Estimates, from a fitted model

For each compound: ML-estimated Debye temperature [kelvin]; ML-estimated volume per atom [Å³]; ML-estimated melting temperature [K]; ML-estimated highest optical phonon frequency [cm^-1]
Co3 La1 Pt2 Sb1 | 260 16.87 1443 250
Ir2 O9 Sm1 Sr3 | 350 13.71 1911 710
Al8 Cr17 Cu8 Fe17 Ge33 Mn17 | 420 13.45 1218 360
As2 Ru2 Ta1 | 310 15.32 1786 320
Cu4 Hg1 Yb1 | 240 15.31 1122 250
YCu4In | 320 15.48 1239 240
Li2BSi3 | 590 14.61 1135 740
As3 Eu2 Hg2 | 180 25.5 1153 200
Cu1 F1 | 230 13.38 867 280
Ga5 Nd1 Rh1 | 340 18.37 1390 260
B2 La1 | 530 14.05 2166 640
Co2 Si2 Ti1 (Pbcm, orthorhombic) | 560 12.55 1812 530
As2 Li1 Tb1 | 290 19.63 1503 320
La3 Pd4 | 170 23.1 1280 160
DyCoSn5 | 250 23.0 1087 210
Na₀.₅₈₈Li₀.₀₁₂FeO₂ | 430 11.96 1380 730
Co1 La4 O1 Se6 | 230 24.0 1657 320
Ca3VCoPRh | 300 21.0 1151 370
Ru2 V1 | 410 13.66 1963 260
B2 Nb5 P1 | 550 13.81 2754 590
Mg0.5Fe0.5O | 620 9.91 2070 530
B1 Bi2 | 140 24.2 737 480
K2 Mn1 Na1 O4 | 320 16.12 1103 800
LaNi₂P₀.₆Ge₁.₄ | 330 16.69 1630 290